These calculated values have been blurred a little, so none is exact

The V_Si–Li_i pair in diamond cubic Si was studied in approximate HSE06, where its complex binding energy (V_Si⁰ + Li_i¹⁺ → (V_Si-Li_i)¹⁺, energy cost of separating the pair) equals 0.46 eV.